Machine-learning estimates, not calculations

{"formula": "wurtzite GaN", "sg": "P63mc", "case": "F on N's site next to W on Ga's site", "xc": "ML-HSE06 hybrid DFT", "E_bind for neutral defects (positive if bound) [eV]": 1.1}
{"formula": "α-Al2O3", "case": "F(O)–S(O)", "xc": "estimated HSE06 hybrid DFT", "E_bind for neutral defects (positive if bound) [eV]": 0.54}
{"formula": "As1 Ga1", "case": "Ba(Ga)–In(Ga)", "xc": "ML-predicted HSE06 hybrid DFT", "remark": "shallow levels aren't counted", "(−1/0) defect level above the top of the valence band [eV]": 0.37}
{"formula": "In2O3", "sg": "Ia-3", "case": "H migration by the interstitial mechanism, bixbyite, charge +1", "xc": "ML-predicted r2SCAN meta-GGA", "migration barrier [eV]": 0.93}
{"formula": "α-quartz SiO2", "sg": "P3221", "case": "interstitial Fe next to interstitial Na", "xc": "estimated HSE06 hybrid DFT", "remark": "shallow levels aren't counted", "(−1/+1) defect level below the bottom of the conduction band [eV]": 1.34}
{"formula": "cubic C", "sg": "Fd-3m", "case": "Ge(C)–Li(C)", "xc": "ML-HSE06 hybrid DFT", "remark": "shallow levels aren't counted", "(−2/−1) defect level above the top of the valence band [eV]": 5.01}
{"formula": "hexagonal La2O3", "sg": "P-3m1", "case": "N on O's site next to W on La's site", "xc": "surrogate HSE06 hybrid DFT", "E_bind for neutral defects (positive if bound) [eV]": 2.92}
{"formula": "InGaZnO4", "sg": "P2/m", "case": "Hf on Ga's site next to Mg on Ga's site, an ordered alloy", "xc": "surrogate HSE06 hybrid DFT", "E_bind for neutral defects (positive if bound) [eV]": 3.07}